Estimated by a model fitted to DFT

Task: estimate the ML-predicted r2SCAN+rVV10 result for C11b TaNi2 (001) on top of trigonal CaZn2As2 (10-11) (remark: this method failed a lab check: work of separation).
Answer: work of separation (WoS) 1.95 J m⁻²

Q: What does ML-predicted r2SCAN+rVV10 give for hexagonal Tb (10-11) on top of TiSi2 (001) [Cmcm]?
A: The work of separation (WoS) is 3.24 J m⁻².

Task: estimate the ML-predicted r2SCAN+rVV10 result for D0a Cu3Al (001) on top of cubic MgAu (110).
Answer: work of separation (WoS) 2.26 J m⁻²

Q: What does ML-predicted r2SCAN+rVV10 give for hexagonal C (0001) on top of cubic AuZn (110)?
A: The work of separation (WoS) is 0.43 J m⁻².

Q: What does ML-predicted r2SCAN+rVV10 give for Tl(0001) on ZnAl2O4(001) (spinel structure) (remark: this method failed a lab check: a work of adhesion's change between two substrates)?
A: The interfacial cleavage energy is 0.47 J m⁻².

Task: estimate the ML-predicted r2SCAN+rVV10 result for Re(0001) on Ta3N5(110) (pseudobrookite structure) (remark: this method failed its lab check).
Answer: interfacial cleavage energy 2.75 J m⁻²

Task: estimate the ML-predicted r2SCAN+rVV10 result for hexagonal Dy (10-10) on top of MgCu2-type ScNi2 (100).
Answer: work of separation (WoS) 3.14 J m⁻²

Q: What does ML-predicted r2SCAN+rVV10 give for Ba(110) on Ti-ended Ti2GaC(0001) (211 MAX structure) (remark: this method has passed no lab check, and failed one on pairs that react)?
A: The interfacial cleavage energy is 1.78 J m⁻².

Q: What does ML-predicted r2SCAN+rVV10 give for cubic PbS (111) on top of cubic PbSe (100)?
A: The work of separation (WoS) is 0.3 J m⁻².

Task: estimate the ML-predicted r2SCAN+rVV10 result for F-43m NiMnSb(110) on Fm-3m Na2Se(111) (remark: this method failed a lab check: work of separation).
Answer: work of separation (WoS) 0.53 J m⁻²

Task: estimate the ML-predicted r2SCAN+rVV10 result for B2 ThTe (111) on top of hexagonal close-packed Os (10-11).
Answer: work of separation (WoS) 3.88 J m⁻²

Q: What does ML-predicted r2SCAN+rVV10 give for hexagonal Ru (0001) on top of tetragonal RbN3 (100) (remark: this method failed a lab check: work of separation)?
A: The work of separation (WoS) is 0.82 J m⁻².

Task: estimate the ML-predicted r2SCAN+rVV10 result for P63/mmc Tm(10-11) on Fd-3m PrMg2(111).
Answer: work of separation (WoS) 2.02 J m⁻²

Task: estimate the ML-predicted r2SCAN+rVV10 result for face-centered cubic Ac (100) on top of fcc Cu (100).
Answer: work of separation (WoS) 2.35 J m⁻²

Q: What does ML-predicted r2SCAN+rVV10 give for P-3m1 ZrTe2(0001) on Fm-3m Cs2PtCl6(111) (remark: this method failed a lab check: work of separation)?
A: The work of separation (WoS) is 0.19 J m⁻².

Task: estimate the ML-predicted r2SCAN+rVV10 result for the rock salt-structured MgO (110)/Tl (0001) interface (remark: this method failed a lab check: a work of adhesion's change between two substrates).
Answer: interfacial cleavage energy 0.92 J m⁻²